Surrogate-model predictions

Within ML-HSE06, Lu_{Hf}–Oᵢ in monoclinic HfO₂ (space group P2₁/c, No. 14) is found to have a binding energy (positive if they attract) (between neutral defects) of 1.04 eV.
Sn_{Si}–V_{Si} in beta-Si₃N₄ was studied in ML-HSE06, where its binding energy (positive if they attract) (Sn_Si(0) + v_Si(0) + h⁺ → Sn_Si–v_Si(+1)) equals 1.29 eV.
Within surrogate HSE06, Lu on Ga's site next to W on Ga's site in wurtzite GaN (space group P63mc) is found to have a binding energy (positive if they attract) (Lu_Ga(0) + W_Ga(+1) → Lu_Ga–W_Ga(+1)) of 0.2 eV.
Within ML-predicted HSE06, Al_{Si}–Mnᵢ in 4H-SiC (space group P6₃mc, No. 186) is found to have a binding energy (positive if they attract) (Al_Si(-1) + Mn_i(+1) → Al_Si–Mn_i(0)) of 0.88 eV.